# Machine-learning estimates (not simulated directly)

ML-r2SCAN run on Sc4AgZn3 (R-3m) finished: sunlight absorbed by an opaque piece = 47.9 %
ML-r2SCAN run on Ca2YAu6 (C2/m) finished: sunlight absorbed by an opaque piece = 39.5 %
ML-r2SCAN run on Ta3Te6Mo12Pd (Fmmm, orthorhombic) finished: sunlight absorbed by an opaque piece = 45.8 %
ML-r2SCAN run on Hf2PdP (R-3m, rhombohedral) finished: sunlight absorbed by an opaque piece = 45.8 %
ML-r2SCAN run on Cu2ZrGa3 (Cmmm, orthorhombic) finished: sunlight absorbed by an opaque piece = 41.9 %
ML-r2SCAN run on BaAu5Zn (I-4m2, tetragonal) finished: sunlight absorbed by an opaque piece = 37.5 %
ML-r2SCAN run on SrY2Al9 (R-3m, rhombohedral) finished: sunlight absorbed by an opaque piece = 31.2 %
ML-r2SCAN+rVV10 run on Y2InCu2Au2 (P-62m, hexagonal) finished: sunlight absorbed by an opaque piece = 39.1 %
ML-r2SCAN run on Ra6Cu7Si3Pt3 (I4_1/acd, tetragonal) finished: sunlight absorbed by an opaque piece = 50.1 %
ML-r2SCAN run on Ba10Cr2Si3N10 (I-43m, cubic) finished: sunlight absorbed by an opaque piece = 75.9 %
ML-r2SCAN run on Sc3Ti6CoRh11 (P4/mbm, tetragonal) finished: sunlight absorbed by an opaque piece = 43.8 %
ML-r2SCAN run on La5Pd5Ag2 (C2/m, monoclinic) finished: sunlight absorbed by an opaque piece = 45.5 %
ML-r2SCAN run on Mg2Ni3Au (R-3m, rhombohedral) finished: sunlight absorbed by an opaque piece = 34.4 %
ML-r2SCAN run on Fe5Sn4Al (P4/mmm, tetragonal) finished: sunlight absorbed by an opaque piece = 41.6 %
ML-r2SCAN run on Ge2Zn3Ga4V (P-4m2) finished: sunlight absorbed by an opaque piece = 34.4 %
ML-r2SCAN run on CaPtGa4 (Cmcm) finished: sunlight absorbed by an opaque piece = 31.5 %
ML-r2SCAN run on TiRu2Zn2 (I4/mmm, tetragonal) finished: sunlight absorbed by an opaque piece = 43.7 %
ML-r2SCAN run on MgZrIrPd (F-43m, cubic) finished: sunlight absorbed by an opaque piece = 39.8 %
ML-r2SCAN run on CaRuAl (Immm, orthorhombic) finished: sunlight absorbed by an opaque piece = 41.7 %
ML-r2SCAN run on Ba2AcIrO6 (Fm-3m) finished: sunlight absorbed by an opaque piece = 81.5 %
ML-r2SCAN run on Sr2Zn4BiGe3 (P-4m2, tetragonal) finished: sunlight absorbed by an opaque piece = 43.8 %
ML-r2SCAN run on In5Li5P (P-6m2, hexagonal) finished: sunlight absorbed by an opaque piece = 34.6 %
ML-r2SCAN run on Y2Ir4AuGe3 (P-4m2, tetragonal) finished: sunlight absorbed by an opaque piece = 44.3 %
ML-r2SCAN run on Y2Cu4LaGa3 (P-4m2, tetragonal) finished: sunlight absorbed by an opaque piece = 36.9 %
ML-r2SCAN run on CrW2Se4S2 (Pc, monoclinic) finished: sunlight absorbed by an opaque piece = 64.3 %
ML-r2SCAN run on Ba3Ca2YAl12 (Imm2, orthorhombic) finished: sunlight absorbed by an opaque piece = 41.3 %
ML-r2SCAN+rVV10 run on La3FeMn (Pm-3m, cubic) finished: sunlight absorbed by an opaque piece = 37.1 %
ML-r2SCAN run on TaNb2Al2 (P4/mbm, tetragonal) finished: sunlight absorbed by an opaque piece = 46.1 %
ML-r2SCAN run on Y3ThCu8 (Pmm2, orthorhombic) finished: sunlight absorbed by an opaque piece = 32.3 %
ML-r2SCAN run on Pr2Zn5Ir2Ru2 (Amm2) finished: sunlight absorbed by an opaque piece = 38.8 %
ML-r2SCAN+rVV10 run on La8Sn4Te3Ir3Pt2 (Pm) finished: sunlight absorbed by an opaque piece = 55.6 %
ML-r2SCAN run on CaSc4Ti5Mo (P6mm, hexagonal) finished: sunlight absorbed by an opaque piece = 42.0 %